# Machine-learning estimates

We ran ML-DFT-r2SCAN on the (001) surface of Cr2Al3Si2 (Cm) and found that its r²SCAN ΔE_ads(N) is -1.33 eV. When the (131) surface of Ca3Au3Al2 (Cmcm) is calculated with an ML model of the study of adsorption in HSE06+D4 (starting from r2SCAN's structures), the HSE06-D4 E_ad of N is -1.17 eV. We ran ML-DFT-r2SCAN on the ErCdAs2(112) surface (P4/nmm) and found that its r²SCAN ΔE_ads(O) is -0.55 eV. When the AlP3(01-15) surface (R-3m) is calculated with ML-RPBE, the DFT-RPBE NH adsorption energy is 0.08 eV.